Ir (111)/MoN-terminated MoN (11−20); ML-r²SCAN+rVV10 (remark: this method failed a lab check); work of separation 4.17 J/m²
Ni(001) on Ca-ended CaTiO3(010) (orthorhombic perovskite structure); ML-r²SCAN+rVV10 (remark: this method failed a lab check); work of separation 1.40 J/m²